| Formula | Theory | Remark | ΔVT [V] |
|---|---|---|---|
| a-SiO2/a-HfO2 interface with In–Al oxide interlayer (cation ratio 75:25) | ML-r2SCAN | a learned potential made the glass; this method failed a lab check; the HfO2 is largely crystalline | -0.096 |
| a-SiO2/a-HfO2 interface with La–Tb oxide interlayer (cation ratio 50:50) | ML-r2SCAN | a learned potential made the glass; this method failed a lab check; the HfO2 is largely crystalline | -0.539 |
| amorphous SiO2/HfO2 with an oxide layer of 50% Tm and 50% Y | ML-r2SCAN | a learned potential made the glass; this method failed a lab check; the HfO2 is largely crystalline | -0.318 |
| a-SiO2/a-HfO2 interface with Ga–Th oxide interlayer (cation ratio 50:50) | ML-r2SCAN | a learned potential made the glass; this method failed a lab check; the HfO2 is largely crystalline | -0.144 |